Surrogate-model predictions

Within surrogate r2SCAN+rVV10, hexagonal TiB2(0001) on top of tetragonal ZnF2(100) (remark: this method failed a lab check: work of separation) is found to have a separation work of 3.5 J m⁻².
tetragonal CuAlS2(101) on top of hexagonal BeO(10-10) was studied in surrogate r2SCAN+rVV10, where its separation work equals 0.5 J m⁻².
rhombohedral Ni3C(01-12) on top of bcc Ra(110) was studied in surrogate r2SCAN+rVV10, where its separation work equals 2.1 J m⁻².
trigonal Ni2In3(0001) on top of fcc Al(111) was studied in surrogate r2SCAN+rVV10, where its separation work equals 1.7 J m⁻².
Within surrogate r2SCAN+rVV10, tetragonal CoSn2(100) on top of rhombohedral CsICl2(01-12) (remark: this method failed a lab check: work of separation) is found to have a separation work of 0.3 J m⁻².
cubic LaPb3(100) on top of tetragonal Mo2B(001) was studied in surrogate r2SCAN+rVV10, where its separation work equals 2.5 J m⁻².
SiO2(100) (I-42d) on top of ferroelectric orthorhombic HfO2(110) was studied in surrogate r2SCAN+rVV10, where its separation work equals 2.7 J m⁻².
rhombohedral As(0001) on top of tetragonal Zr5Te4(110) was studied in surrogate r2SCAN+rVV10, where its separation work equals 0.6 J m⁻².
hexagonal Sm(0001) on top of trigonal PtSe2(0001) was studied in surrogate r2SCAN+rVV10, where its separation work equals 2.5 J m⁻².
cubic DyH2(110) on top of rhombohedral ZnTiO3(0001) was studied in surrogate r2SCAN+rVV10 (remark: this method failed a lab check: work of separation), where its separation work equals 1.8 J m⁻².
Within surrogate r2SCAN+rVV10, a Rh(111) coating on scheelite-structured LiYF4(101) (remark: this method failed a lab check: a work of adhesion's change between two substrates) is found to have an ideal work of separation (W_sep) of 0.6 J m⁻².
Within surrogate r2SCAN+rVV10, cubic HoTe(100) on top of tetragonal Mo5Si3(100) is found to have a separation work of 2.2 J m⁻².
Within surrogate r2SCAN+rVV10, a Ni(001) coating on rock salt-structured BaO(110) (remark: this method failed a lab check: a work of adhesion's change between two substrates) is found to have an ideal work of separation (W_sep) of 1.4 J m⁻².
cubic SrHg(111) on top of fcc Al(110) was studied in surrogate r2SCAN+rVV10, where its separation work equals 1.4 J m⁻².
tetragonal ZrO2(001) on top of monoclinic SrSiO3(11-1) was studied in surrogate r2SCAN+rVV10, where its separation work equals 1 J m⁻².
Within surrogate r2SCAN+rVV10, cubic SrTe(100) on top of tetragonal HgCdTe2(001) [zincblende (100)] is found to have a separation work of 0.5 J m⁻².
Within surrogate r2SCAN+rVV10, hexagonal SrAg5(0001) on top of monoclinic ZnWO4(110) (remark: this method failed a lab check: work of separation) is found to have a separation work of 1.5 J m⁻².
hexagonal YGa2(10-11) on top of rhombohedral Cs2O(0001) was studied in surrogate r2SCAN+rVV10 (remark: this method failed a lab check: work of separation), where its separation work equals 0.5 J m⁻².
a Ru(0001) coating on anti-CdI2-structured Ta2C(0001) was studied in surrogate r2SCAN+rVV10 (remark: this method has passed no lab check, and failed one on pairs that react), where its ideal work of separation (W_sep) equals 6.1 J m⁻².
tetragonal TiAl3(001) on top of tetragonal NbPd3(001) was studied in surrogate r2SCAN+rVV10, where its separation work equals 5.3 J m⁻².
Within surrogate r2SCAN+rVV10, orthorhombic Y3Ge4(001) on top of trigonal HfTe2(0001) is found to have a separation work of 0.9 J m⁻².
Within surrogate r2SCAN+rVV10, trigonal Co2AlSi2(0001) on top of hexagonal BN(0001) (remark: this method failed a lab check: work of separation) is found to have a separation work of 0.4 J m⁻².
Within surrogate r2SCAN+rVV10, Pm-3m MgPd(100) on F-43m ZnTe(100) (remark: this method failed a lab check: work of separation) is found to have a separation work of 1.5 J m⁻².
Within surrogate r2SCAN+rVV10, Fm-3m TaN(100) on I4/mmm Gd2BiO2(001) is found to have a separation work of 1.8 J m⁻².